{"compound": "AlCa2ClO3", "space_group": "P4/nmm, no. 129", "method": "ML-r²SCAN", "ΔHf [eV per atom]": -3.2}
{"compound": "La2O5Se", "space_group": "Pnma, no. 62", "system": "neutral Se-site vacancy (V_Se), μ_Se at the Se-rich limit", "method": "ML-r2SCAN+U", "formation energy [eV]": 4.0}
{"compound": "two-layer ZrTiSe4", "method": "ML-r2SCAN+rVV10", "remark": "this method failed a lab check", "ideal work of separation [J m-2]": 0.31}
{"compound": "Ba4P4Si", "space_group": "P-43n, no. 218", "method": "ML-r2SCAN+rVV10", "mean linear CTE at room temperature [ppm/°C]": 12}
{"compound": "Cl6Cu2I2NaPa", "space_group": "P1, no. 1", "method": "ML-HSE", "predicted electronic band gap [eV]": 2.1}
{"compound": "Ca2O4Pb", "space_group": "Pbam, no. 55", "system": "Pb self-interstitial (Pb_i)", "method": "ML-r2SCAN with HSE06 band edges", "remark": "further charges may be stable", "transition level ε(0/+1) measured from the VBM [eV]": 2.5}
{"compound": "AgIn2S4V", "space_group": "I-4, no. 82", "method": "ML-r²SCAN", "high-frequency dielectric constant": 10}
{"compound": "non-crystalline Ga–Sn–O (23.9 at.% Ga, 13.4 at.% Sn and 62.7 at.% O)", "method": "ML-r²SCAN", "remark": "a learned potential made the glass", "static relative permittivity εr": 13}
{"compound": "niobium diboride (10-11) deposited on ScAuSn (110)", "method": "ML-r2SCAN+rVV10 with HSE06 band edges", "remark": "this method failed a lab check", "Ec − EF at the interface [eV]": 0.2}
{"compound": "Al0.3125In0.6875As/InP0.5As0.5 interface on InP(110)", "method": "ML-HSE06+SOC", "remark": "this method failed a lab check", "valence band lineup (first layer measured from the second layer) [eV]": 0.0}
{"compound": "single-layer tungsten disulfide contacted by titanium nitride (110)", "method": "ML-r2SCAN+rVV10", "unrelaxed work of separation W_sep [J m-2]": 1.1}
{"compound": "ordered Al0.5Ga0.5RhO3", "space_group": "P1, no. 1", "method": "ML-r2SCAN+rVV10, without spin-orbit coupling, averaged at 300 K, over all directions", "⟨mh*⟩ [m0]": 4}
{"compound": "Ba2LaO6V", "space_group": "Fm-3m, no. 225", "method": "ML-r2SCAN, quasi-harmonic to first order", "r²SCAN orientation-averaged coefficient of linear thermal expansion at room temperature [ppm/°C]": 12}
{"compound": "O6SbSnV", "space_group": "P42nm, no. 102", "method": "ML-r2SCAN+U", "ΔHf [eV per atom]": -2.1}
{"compound": "Br2Ca2FH", "space_group": "P31, no. 144", "method": "ML-HSE", "predicted electronic band gap [eV]": 5.6}
{"compound": "lithium hydroxide (001) on top of cesium zirconium chloride (110)", "method": "ML-r2SCAN+rVV10 with HSE06 band edges", "valence band lineup (film measured from the substrate) [eV]": 1.8}
{"compound": "Sc5Co4Ir", "space_group": "P4/mmm", "method": "ML-r2SCAN, quasi-harmonic to first order", "r²SCAN orientation-averaged coefficient of linear thermal expansion at room temperature [ppm/°C]": 10}
{"compound": "Bi2BaNiO6", "space_group": "P21/c", "method": "ML-r2SCAN+U", "predicted electronic band gap [eV]": 0.6}
{"compound": "non-crystalline Si–Sc–O–N (27.6 at.% Si, 11.3 at.% Sc, 39.1 at.% O and 22 at.% N)", "method": "ML-r²SCAN", "remark": "a learned potential made the glass", "formation energy per atom [eV per atom]": -2.4}
{"compound": "Ni2Si2YZr", "space_group": "Pmn21, no. 31", "system": "(120) slab", "method": "ML-r²SCAN", "surface formation energy [J m-2]": 1.8}
{"compound": "V15W", "space_group": "Cmmm, no. 65", "method": "ML-r²SCAN", "ΔHf [eV per atom]": 0.0}
{"compound": "C8H6Br2O", "space_group": "P212121, no. 19", "system": "(001) slab, from the bulk band edges", "method": "ML-HSE", "VBM depth below vacuum [eV]": 6.2}
{"compound": "CuP4", "space_group": "P21/c", "system": "(10-1) surface", "method": "ML-r²SCAN", "surface formation energy [J m-2]": 0.7}
{"compound": "InN5SiZr2", "space_group": "Pnma, no. 62", "method": "ML-HSE", "predicted electronic band gap [eV]": 2.4}